Estimated by a model fitted to DFT

Task: estimate the ML-estimated HSE06 result for B in place of one Ti atom paired with Mg substituting for Ti in rutile TiO2.
Answer: complex binding energy, B_Ti(0) + Mg_Ti(0) → B_Ti–Mg_Ti(0) 0.9 eV

Task: estimate the ML-predicted HSE06 result for Mn_Zn + V_Zn complex, q = -2 in ZnTe (zinc-blende).
Answer: migration enthalpy 1.35 eV

Q: What does surrogate HSE06 give for the Cd_Si-N_O complex in low quartz (SiO2)?
A: The complex binding energy, Cd_Si(-2) + N_O(-1) → Cd_Si–N_O(-3) is -1.92 eV.

Task: estimate the estimated r2SCAN result for the +1 state of N on As moving with a neighbouring V_As in AlAs (space group F-43m) (zinc-blende).
Answer: migration barrier 2.67 eV